Throughout this document, values are a machine-learned model's estimates of what the named functional would produce, not calculations or measurements. Some random noise has been added.

Density functional theory with ML-estimated DFT-r2SCAN puts the interfacial segregation energy for the oxygen interstitial at the boundary between Ge(110) and a film of ZrGe (FeB type) (remark: an idealized interface) at -1.9 eV.
For the complex binding energy for neutral defects (positive = bound) of In on Si's site next to La on Si's site in zinc-blende SiGe (F-43m, an ordered alloy), ML-estimated DFT-HSE06 yields 0.4 eV.
Question: For a complex of substitutional S and substitutional Cu in diamond-cubic Ge, what is the Eb for neutral pair from neutral constituents (positive = bound) in ML-estimated DFT-HSE06? Answer: 2.0 eV.
ML-estimated DFT-HSE06 | B_i-Na_Al in aluminum arsenide | association energy (positive = bound) for neutral defects | 4.4 eV
The table lists the ML-estimated r²SCAN+rVV10 relaxed work of separation (impurity left on the energetically preferred surface) for the Nb(110)/ζ-Fe2N-structured V₂C(111) interface after the addition of aluminum at a coverage of 0.92 ML (remark: this method has passed no lab check, and failed one on pairs that react) as 3.71 J/m2.
With the ML-estimated r²SCAN+rVV10 functional, the relaxed interfacial work of separation for the Cu₃Au(111)/rock salt-structured SrO(001) stack with 12.1 atoms/nm² of manganese between the layers (remark: this method failed a lab check: a work of adhesion's change between two substrates) works out to 1.85 J/m2.
The entry for the Mo (bcc)/SiGe(001) interface with the manganese interstitial (remark: an idealized interface) records the ML-estimated DFT-r2SCAN segregation energy per dopant atom as -2.2 eV.
With the ML-estimated r²SCAN+rVV10 functional, the work of separation (relaxed, with the impurity staying on whichever surface gives the lower energy) for an overlayer of TiN(001) on α-MoB-structured MoB(112) with magnesium at a dose of 1.3e15 cm^-2 at the buried interface (remark: this method has passed no lab check, and failed one on pairs that react) works out to 1.6 J/m2.
